Machine-learning estimates, not calculations

At the ML-predicted r2SCAN+rVV10 level, R-3m B(10-11) on Amm2 La4O4Se3(100) shows a work of separation of 1.4 J/m².
At the ML-predicted r2SCAN+rVV10 level, rhombohedral LaCuO3 (01-12)/kesterite Cu2ZnSnS4 (001) (remark: this method failed a lab check: work of separation) shows a work of separation of 2.05 J/m².
According to ML-predicted r2SCAN+rVV10, cubic NbO (100)/tetragonal Zr2Si (101) has a work of separation of 3.12 J/m².
At the ML-predicted r2SCAN+rVV10 level, bcc K (100)/hexagonal ScB2 (0001) shows a work of separation of 1.72 J/m².
According to ML-predicted r2SCAN+rVV10, C15 YRh2 (100)/orthorhombic VB (010) has a work of separation of 4.4 J/m².
At the ML-predicted r2SCAN+rVV10 level, P-3m1 Ti2O(0001) on R-3m RbPrSe2(10-11) (remark: this method failed a lab check: work of separation) shows a work of separation of 1.27 J/m².
According to ML-predicted r2SCAN+rVV10, cubic CoAl (111)/oP10-CrB4 (001) has a work of separation of 4.39 J/m².
At the ML-predicted r2SCAN+rVV10 level, cubic CdS (110)/cubic Y3Al5O12 (110) shows a work of separation of 1.32 J/m².
According to ML-predicted r2SCAN+rVV10, CuPd(110) on YF3(111) (β-YF3 structure) (remark: this method failed a lab check: a work of adhesion's change between two substrates) has a work of separation of 0.59 J/m².
According to ML-predicted r2SCAN+rVV10, orthorhombic ScSi (010)/cubic YMg (110) has a work of separation of 1.8 J/m².
At the ML-predicted r2SCAN+rVV10 level, cubic NdB6 (111)/tetragonal TiAl (001) shows a work of separation of 3.4 J/m².
At the ML-predicted r2SCAN+rVV10 level, tetragonal YSi2 (101)/trigonal Ti2O (0001) shows a work of separation of 3.75 J/m².
At the ML-predicted r2SCAN+rVV10 level, tetragonal GeO2 (100)/orthorhombic RuAs2 (101) shows a work of separation of 1.03 J/m².
At the ML-predicted r2SCAN+rVV10 level, L12 Ni3Si (110)/cubic ZnGa2O4 (110) (remark: this method failed a lab check: work of separation) shows a work of separation of 1.97 J/m².
At the ML-predicted r2SCAN+rVV10 level, P6/mmm YbSi2(11-20) on Pm-3m SrZrO3(100) (remark: this method failed a lab check: work of separation) shows a work of separation of 1.38 J/m².
At the ML-predicted r2SCAN+rVV10 level, Fm-3m SnTe(110) on C2/m Al2O3(100) shows a work of separation of 0.33 J/m².